Machine-learning estimates, not calculations

| Formula | Space group | System | Functional | Result |
|---|---|---|---|---|
| wurtzite GaN | P63mc | B_Ga-B_Ga pair | ML-predicted HSE06 | binding energy for E_F pinned at the conduction band's bottom -0.05 eV |
| β-Ga2O3 | - | Cr_i-K_i complex | ML-predicted HSE06 | binding energy (positive if they attract) (Cr_i(0) + K_i(+1) → Cr_i–K_i(+1)) 0.24 eV |